Estimates, from a fitted model

# ML-estimated bandgap [eV]; ML-estimated total thermal conductivity [W/(m K)]; ML-estimated volume per atom [Å³]; ML-estimated melting point [K]; ML-estimated energy of formation [eV/atom]
GeS0.4Te0.6 is 0.72, 0.86, 24.6, 840, -0.23
PrS0.2Sc0.8O3 is 4.83, 2.30, 13.22, 2100, -3.67
K2SiAs2Se6 is 1.82, 0.74, 28.5, 740, -0.65
Ca2O3S2Sb2 [C2/m] is 2.35, 1.91, 19.26, 1200, -1.92
Cd3NdP3 is 0.81, 2.74, 23.5, 1300, -0.61
Li5NdS4 is 3.32, 2.52, 17.61, 1600, -1.73
NaIn0.79Ga0.21I4O12 is 4.18, 1.10, 15.26, 780, -0.73
Ga2Zr3As3N11 is 2.88, 6.4, 12.96, 1600, -0.58
SnGe0.85As0.15S3 is 2.07, 1.15, 24.7, 890, -0.45
BaZrAg2Se4 is 1.56, 0.499, 26.8, 1300, -1.19
GdNd7O12 is 4.96, 2.55, 16.16, 2400, -3.74
Ga4SnTe7 is 1.23, 0.97, 31.9, 970, -0.43
Sn0.77Ca0.23Se is 0.76, 0.92, 26.9, 1200, -0.80
PrBeKS3 is 3.31, 1.48, 23.7, 1400, -1.80
Hg2Fe2NF5 is 2.43, 1.38, 14.27, 960, -1.51
Cd12Si17B8O58 is 5.35, 2.95, 10.94, 1600, -2.62